Rough figures, taken from calculations and perturbed at random

## 2H-WS2 [P63/mmc], Re on W's site next to a vacancy of W
approximate HSE06 results
remark: Re_W–v_W(-3) may not be converged; the donor level of Re_W is probably too deep; v_W(-3) may not be converged
binding energy (positive if they attract) (Fermi level at the conduction band's bottom): 1.55 eV